Neural-network predictions for known or invented materials (not calculations)

P6_3/mmc Zn(0001)/Fm-3m PbSe(100) stack, lattice match 2 by ML-r²SCAN+rVV10 with HSE06 band edges (remark: this method failed a lab check) -> electron barrier -0.27 eV